Estimated by a model fitted to DFT

Formula; Theory; Remark; Work of separation [J/m²]
Fd-3m Si(111) on R-3m SnSb2Te4(0001); ML-predicted r2SCAN+rVV10; -; 1.03
Mo₂GaC(0001) [P6₃/mmc]/YGa₂(0001) [P6/mmm] interface; ML-predicted r2SCAN+rVV10; -; 3.73
PbS(100) [Fm-3m]/InN(11-20) [P6₃mc] interface; ML-predicted r2SCAN+rVV10; -; 1.75
Cmcm ZrTe5(010) on Immm Sr2PdO3(001); ML-predicted r2SCAN+rVV10; this method failed a lab check: work of separation; 0.37
WSi₂(101) [I4/mmm]/NbB(111) [Cmcm] interface; ML-predicted r2SCAN+rVV10; -; 3.83
Ti₅Al₂C₃(0001) [R-3m]/AlGaN₂(110) [Pmc2₁] [wurtzite (10-10)] interface; ML-predicted r2SCAN+rVV10; this method failed a lab check: work of separation; 3.86
Ta(100) [Im-3m]/VRh₃(111) [Pm-3m] interface; ML-predicted r2SCAN+rVV10; -; 5
Pm-3m ZrIr3(100) on P-3m1 AgScSe2(10-12); ML-predicted r2SCAN+rVV10; this method failed a lab check: work of separation; 2.24
Co₂Si(001) [Pnma]/GaAsO₄(01-12) [P3₁21] interface; ML-predicted r2SCAN+rVV10; this method failed a lab check: work of separation; 1.38
Fm-3m LaBi(100) on I4/mcm Hf2Si(211); ML-predicted r2SCAN+rVV10; -; 1.81
YIr₂(110) [Fd-3m]/SrTiO₃(110) [Pm-3m] interface; ML-predicted r2SCAN+rVV10; this method failed a lab check: work of separation; 1.9
Cu(100) [Fm-3m]/K₂Se₃(110) [Cmc2₁] interface; ML-predicted r2SCAN+rVV10; this method failed a lab check: work of separation; 1.53
Au(111) [Fm-3m]/NbGa₃(001) [I4/mmm] interface; ML-predicted r2SCAN+rVV10; -; 2.58
TbHg(111) [Pm-3m]/KF(100) [Fm-3m] interface; ML-predicted r2SCAN+rVV10; this method failed a lab check: work of separation; 0.56
Pm-3m Po(100) on P63/mmc LiO(11-20); ML-predicted r2SCAN+rVV10; this method failed a lab check: work of separation; 0.67
Nb(110) [Im-3m]/V₃Si(111) [Pm-3n] interface; ML-predicted r2SCAN+rVV10; -; 4.21